orthorhombic LaGaOS$_2$ (Pbcm) by ML-DFT-r2SCAN => frequency of the uppermost LO branch as q → 0 663 cm⁻¹
KTaO$_3$(110) (Pm$\bar{3}$m) grown on BaNbO$_3$(110) (Pm$\bar{3}$m) by ML-r2SCAN+rVV10 => shortest interfacial contact distance 2.04 Å